Surrogate-model predictions

At the surrogate r²SCAN+rVV10 level, monoclinic CuNbO3 (110) covered by B1 NdSb (100) (remark: this method failed a lab check: work of separation) shows a work of separation of 1.46 J/m².

According to surrogate r²SCAN+rVV10, cubic LaNi2 (111) covered by hexagonal C (0001) has a work of separation of 1.17 J/m².

According to surrogate r²SCAN+rVV10, TiO2 (110) (P42/mnm) covered by cubic PdCu3 (110) (remark: this method failed a lab check: work of separation) has a work of separation of 1.11 J/m².

At the surrogate r²SCAN+rVV10 level, the Pt3Sn (111)/Li-terminated LiAlO2 (101) interface (remark: this method failed a lab check: a work of adhesion's change between two substrates) shows a work of separation of 0.76 J/m².

According to surrogate r²SCAN+rVV10, cubic TlBr (100) covered by tetragonal TiAl (101) (remark: this method failed a lab check: work of separation) has a work of separation of 0.68 J/m².

At the surrogate r²SCAN+rVV10 level, orthorhombic ScSi (010) covered by tetragonal TiAlN2 (001) [rock salt (100)] shows a work of separation of 1.7 J/m².

At the surrogate r²SCAN+rVV10 level, chalcopyrite AgAlTe2 (110) covered by body-centered cubic V (100) (remark: this method failed a lab check: work of separation) shows a work of separation of 2.17 J/m².

At the surrogate r²SCAN+rVV10 level, Pm-3m YbIn(111) on P42/mnm RuO2(110) shows a work of separation of 3.09 J/m².

According to surrogate r²SCAN+rVV10, marcasite-type OsSb2 (010) covered by body-centered cubic Ag3PO4 (110) has a work of separation of 1.26 J/m².

According to surrogate r²SCAN+rVV10, P-3m1 La2O2S(01-11) on Fd-3m Si(110) has a work of separation of 1.51 J/m².

At the surrogate r²SCAN+rVV10 level, monoclinic Ta2Se3 (10-1) covered by fcc Cu (100) shows a work of separation of 1.23 J/m².

At the surrogate r²SCAN+rVV10 level, cubic FeRh (110) covered by D0a Cu3Al (100) shows a work of separation of 3.65 J/m².

According to surrogate r²SCAN+rVV10, Ni(001) on Ga2O3(0001) (corundum structure) (remark: this method failed a lab check: a work of adhesion's change between two substrates) has a work of separation of 1.85 J/m².

At the surrogate r²SCAN+rVV10 level, cubic SrCl2 (110) covered by hexagonal AgCoO2 (0001) shows a work of separation of 0.69 J/m².

According to surrogate r²SCAN+rVV10, the Mo (110)/MgWO4 (−111) interface (remark: this method failed a lab check: a work of adhesion's change between two substrates) has a work of separation of 1.77 J/m².

According to surrogate r²SCAN+rVV10, P63/mmc TaS2(0001) on Cmc21 Ag2GeS3(010) (remark: this method failed a lab check: work of separation) has a work of separation of 0.35 J/m².

At the surrogate r²SCAN+rVV10 level, cubic CdTe (110) covered by cubic Si (111) shows a work of separation of 1.38 J/m².

At the surrogate r²SCAN+rVV10 level, the Y (0001)/HfSi2 (101) interface (remark: this method has passed no lab check, and failed one on pairs that react) shows a work of separation of 2.93 J/m².

At the surrogate r²SCAN+rVV10 level, monoclinic Ga4GeO8 (20-1) covered by trigonal MgO2H2 (0001) shows a work of separation of 0.55 J/m².

According to surrogate r²SCAN+rVV10, the Sc (0001)/Ti-terminated PbTiO3 (100) interface (remark: this method failed a lab check: a work of adhesion's change between two substrates) has a work of separation of 3.04 J/m².

According to surrogate r²SCAN+rVV10, pyrochlore La2Sn2O7 (100) covered by Cu3Au-type HfIr3 (100) (remark: this method failed a lab check: work of separation) has a work of separation of 2.33 J/m².

At the surrogate r²SCAN+rVV10 level, cubic VH2 (111) covered by hexagonal Co (10-11) shows a work of separation of 3.58 J/m².

At the surrogate r²SCAN+rVV10 level, cubic MgAl2O4 (111) covered by face-centered cubic Pt (111) (remark: this method failed a lab check: work of separation) shows a work of separation of 2.37 J/m².

According to surrogate r²SCAN+rVV10, tetragonal AlInAs2 (100) [zincblende (110)] covered by cubic antiperovskite Sr3BiN (110) has a work of separation of 0.77 J/m².